Rough figures, taken from calculations and perturbed at random.

With the approximate hybrid DFT (HSE06) functional, the E(In site, bulk In0.25Ga0.75N) − E(main interface site) for Mg substituting for Ga or In at the In0.25Ga0.75N/GaN(0001) interface (2.85×10¹⁴ cm⁻²) works out to about 0.0 eV.
For monolayer SnS2 stacked on monolayer In2Se3-oct (remark: this method failed a lab check: barrier for holes), the approximate r2SCAN+rVV10 with HSE06 band edges valence band offset E_v(bottom layer) − E_v(top layer) is 0.33 eV.
With the approximate r2SCAN with hybrid band edges functional, the conduction band offset (barrier for electrons) for an amorphous Ta0.8B0.2O2.3 gate dielectric on GaN (remark: a learned potential made the glass; this method failed a lab check: barrier for electrons) works out to 1.78 eV.
The entry for Ge dissolved in Ag at 700 K records the approximate DFT (r2SCAN) grain-boundary segregation free energy ΔG_seg as -0.4 eV.
Estimated conduction band offset E_c(second layer) − E_c(first layer) for the β-Ga1.5Al0.5O3–β-AlGaO3 heterointerface on a (010) β-Al0.25Ga1.75O3 substrate (approximate dielectric-dependent hybrid + SOC): about 0.5 eV.
For the binding energy of the complex (energy released on pairing) for neutral defects for a defect pair of P replacing Si and Zr replacing Si in alpha-quartz SiO2 (No. 154), the approximate hybrid DFT (HSE06) value is about 0.94 eV.
For reference, the approximate hybrid DFT (HSE06) [0 0 1] migration barrier for B interstitial migration in monoclinic ZrO2 (No. 14, monoclinic, triply positive) is 0.97 eV.
